## BaGaAsO [R3̄m]
ML-DFT-r2SCAN results
remark: without LO-TO splitting
highest-frequency Γ mode without LO–TO splitting: 558 cm-1